Predictions of a model fitted to DFT (not first-principles results)

Ca2Re3O8 (P-1); ML-r2SCAN+U shifted to the HSE06 gap; index of refraction at 589 nm 2.58